Properties predicted by machine learning for real and hypothetical materials (not calculations).

With ML-r2SCAN+rVV10 with HSE06 band edges, we obtain for F-43m CdTe(110) on P21/c Ag2SiS3(10-1) a ΔEv (CdTe relative to Ag2SiS3) of 0.56 eV. With ML-r2SCAN+rVV10, we obtain for a-AlHfSiON (22.7 at.% Al, 10.6 at.% Hf, 5.9 at.% Si, 48.7 at.% O and 12.2 at.% N) (remark: a learned potential made the glass) a modulus of elasticity of 155 GPa. Calculations on the (20-1) facet of GeO2 (space group C2/c, No. 15) with ML-r²SCAN yield an E_vac − E_VBM of 8.43 eV. With ML-r2SCAN+rVV10 with HSE06 band edges, we obtain for Cl at an interstitial site (Cl_i) in AlI (space group P63/mmc, No. 194) (in the growth that favours it most) (remark: further charges may be stable) a defect formation energy with EF halfway between the VBM and CBM of 1.28 eV. With ML-GGA-PBEsol, we obtain for the (011) facet of ScCo2B2 (space group Fddd, No. 70) a surface energy γ of 2.52 J m-2. Calculations on the (031) facet of CaGeO3 (space group Imma, No. 74) with ML-r²SCAN yield a surface energy γ of 1.25 J m-2. Calculations on the junction between In0.1875Ga0.8125As0.8125Sb0.1875 and InAlAs (In content 56.25%), coherently strained to (001)-oriented AlAs0.6875Sb0.3125 with ML-HSE06+SOC (remark: this method failed a lab check) yield a ΔEv (In0.1875Ga0.8125As0.8125Sb0.1875 relative to In0.5625Al0.4375As) of 0.40 eV. Calculations on the (021) facet of Eu2CBi (space group Cc, No. 9) with ML-GGA-PBEsol yield an E_vac − EF of 2.96 eV. Calculations on Mg4Pd7Au (space group P-1, No. 2) with ML-r²SCAN yield an unscreened plasma frequency of 4.95 eV. Calculations on a-SiBZrON (22 at.% Si, 12.3 at.% B, 3 at.% Zr, 51.4 at.% O and 11.3 at.% N) with ML-r2SCAN with HSE06's shift (remark: a learned potential made the glass; this method failed a lab check) yield a predicted Eg (Tauc) of 4.95 eV. Calculations on a-S-Se-Ga-Si (17 at.% Se, 8 at.% Ga and 3 at.% Si, balance S) with an ML model of a learned potential yield a density of 2.52 g/cc. Calculations on a neutral O-site vacancy (VO) in Sr2FeTeO8 (space group I-4, No. 82) (O-rich) with ML-r²SCAN yield a ΔEf of 1.10 eV.